cubic PtP2 (110) on a trigonal La2O3 (0001) substrate, fit 3
functional: ML-r²SCAN+rVV10
remark: this method failed a lab check
work of separation: 1.1 J/m^2

SnCaP4O12 in C2/c
functional: ML-r²SCAN
direction-averaged coefficient of linear thermal expansion (CLTE) at room temperature: 12 ppm/K

silver titanium vanadium oxide AgTiVO5 in P21/m
functional: ML-r²SCAN
remark: without LO-TO splitting
ω_max(Γ): 957 cm⁻¹

vanadium zinc carbide V3Zn3C in Fd-3m
functional: ML-r²SCAN
G: 120 GPa

intermetallic ErCu6Al6 in Cc
functional: ML-r²SCAN
ΔH_f: -0.4 eV/atom

GaZn2O2N in Cmc21, silicon at the nitrogen position
functional: ML-HSE06
remark: further charges may be stable
(+1/0) CTL above the VBM: 1.8 eV

LaAg2BSe4 in I-4, neutral silver-site vacancy, in the silver-rich limit
functional: ML-r²SCAN
formation energy: 0.1 eV

Tl2Fe2As2O9 in Pbam, iron on the arsenic site
functional: ML-HSE06
remark: further charges may be stable
(0/−1) CTL above the VBM: 1.2 eV

melt-quenched amorphous LaMgSiTiOxNy (La:Mg:Si:Ti = 35:30:30:5, O:N = 72:28)
functional: ML-HSE06
remark: a learned potential made the glass
estimated band gap including tail states: 3.8 eV

potassium silver zinc selenide KAgZnSe2 in Cmme, (241) surface
functional: ML-r²SCAN+rVV10
E_surf: 0.4 J/m^2

Pt with Mg in solid solution (650 K)
functional: ML-r²SCAN
free energy change per solute atom on segregation from the bulk to grain boundaries: 0.0 eV

Mg2SbN3 in Cmc21, lithium at the magnesium position
functional: ML-r²SCAN with HSE06 band edges
remark: further charges may be stable
(+1/0) CTL above the VBM: 0.5 eV

SrCa4As3O12F in P63
functional: ML-r²SCAN
r2SCAN-BTE orientationally averaged lattice thermal conductivity at room temperature in the isotopically pure limit: 1.3 W/m-K

intermetallic La2Zn4InGa3 in P-4m2
functional: ML-r²SCAN
ΔH_f: -0.5 eV/atom

strontium scandium molybdenum oxide Sr4ScMoO8 in C2/m, at T = 300 K
functional: ML-r²SCAN+U
lattice thermal conductivity κ_l in the absence of isotopic disorder: 2.9 W/m-K

ZrMo2 deposited on GaP (110)
functional: ML-r²SCAN
interface energy: -0.1 J/m^2